# Approximate values from a learned model for known or invented materials (not calculations)

Compound; Method; Electron injection barrier [eV]
Pd (001)/rock salt-type NaF (001) interface; ML-r2SCAN+rVV10 with HSE06 band edges; 4.5